ML-hybrid DFT (HSE06) gives Ag2CeVBr8 in P-6 an estimated band gap of 1.35 eV.
ML-DFT (r2SCAN) predicts that Cr2O5(SeO4) in P-1, #2 has an electronic contribution to the dielectric constant from r2SCAN of 3.73.
ML-RPBE predicts that the (001) surface of Cu3Ca4 in P-1 has an oxygen adsorption energy calculated with the RPBE functional of -2.22 eV.
ML-r2SCAN+U predicts that ordered VZn0.25Hg0.75FeSe5 in Cc, #9 has a modulus of rigidity of 12.2 GPa.